{"formula": "Pt21Te2B6", "sg": "Fm-3m", "case": "Te and Pt on each other's sites, charge: 0", "xc": "ML-r2SCAN meta-GGA", "formation energy of a close antisite pair [eV]": 2.22}
{"formula": "β-AlIn₀.₂₅Ga₀.₇₅O₃–β-Ga₂O₃ heterointerface (substrate: β-Al₁.₂₅Ga₀.₇₅O₃(010))", "xc": "an ML model of a dielectric-dependent hybrid+SOC", "remark": "this method failed a lab check", "Ec(β-Ga₂O₃) - Ec(β-AlIn₀.₂₅Ga₀.₇₅O₃) [eV]": -0.62}
{"formula": "film of ScPd on BAs(001)", "xc": "ML-r2SCAN with HSE06 band edges", "remark": "this method failed a lab check", "ΦBn [eV]": 1.06}
{"formula": "melt-quenched amorphous Ge₀.₅Hf₀.₂₃S₀.₁₈Te₀.₀₉", "xc": "ML-r2SCAN meta-GGA", "remark": "a learned potential made the glass", "static dielectric constant ε0": 22.1}